# Learned estimates of DFT results for materials that may not exist (not calculations)

According to ML-DFT (r2SCAN), Sc at infinite dilution in fcc tungsten has a solution enthalpy referenced to the pure solute element of 0.26 eV.